# Values estimated by a neural network (not simulated directly)

- TbReRh (space group Cmcm): ML-DFT-r2SCAN (remark: 4f moments left out) spontaneous magnetization 0.02 T
- AgSbIrRh5 (space group P-31m, no. 162): ML-DFT-r2SCAN spin-orbit-corrected formation energy per atom 0.0 eV per atom